ML-r²SCAN gives largely disordered OsPb on amorphous ZrO2 (remark: a learned potential made the glass) a rigid work of separation of 0.46 J/m². ML-r²SCAN predicts that a-HfO2 with a Be3Co overlayer, with 4.5 O/nm² at the interface (remark: a learned potential made the glass) has a rigid work of separation of 3.84 J/m². ML-r²SCAN gives a-HfO2 with a Co3Zr overlayer, with 2 O/nm² at the interface (remark: a learned potential made the glass) a rigid work of separation of 3.42 J/m². ML-r²SCAN gives a-HfO2 with a crystalline SrC overlayer (remark: a learned potential made the glass) a rigid work of separation of 2.48 J/m². ML-r²SCAN gives a-HfO2 with a Sn3Mo overlayer (remark: a learned potential made the glass) a rigid work of separation of 0.49 J/m². ML-r²SCAN gives crystalline Ti3NbC4 on amorphous HfO2 (remark: a learned potential made the glass) a rigid work of separation of 1.49 J/m². ML-r²SCAN predicts that a-Al2O3 with a SrTl overlayer (remark: a learned potential made the glass) has a rigid work of separation of 1.91 J/m². ML-r²SCAN predicts that a-ZrO2 with a Ru3Ir overlayer (remark: a learned potential made the glass) has a rigid work of separation of 2.13 J/m². ML-r²SCAN predicts that crystalline ZrN on amorphous SiO2 (remark: a learned potential made the glass) has a rigid work of separation of 1.42 J/m². ML-r²SCAN gives a-SiO2 with an AuIn overlayer (remark: a learned potential made the glass) a rigid work of separation of 0.10 J/m². ML-r²SCAN gives a-HfSiO4 with a crystalline WN overlayer (remark: a learned potential made the glass) a rigid work of separation of 1.38 J/m². ML-r²SCAN predicts that a-Al2O3 with a Hf3Ru overlayer, with 2 O/nm² at the interface (remark: a learned potential made the glass) has a rigid work of separation of 3.36 J/m². ML-r²SCAN predicts that a-HfSiO4 with a crystalline Ir3Y overlayer (remark: a learned potential made the glass) has a rigid work of separation of 2.22 J/m². ML-r²SCAN gives a-SiO2 with a Mg3W overlayer (remark: a learned potential made the glass) a rigid work of separation of 1.26 J/m². ML-r²SCAN gives crystalline Ta on amorphous HfSiO4 (remark: a learned potential made the glass) a rigid work of separation of 2.56 J/m². ML-r²SCAN predicts that a-HfO2 with a crystalline Al3V overlayer, with 2 O/nm² at the interface (remark: a learned potential made the glass) has a rigid work of separation of 2.30 J/m².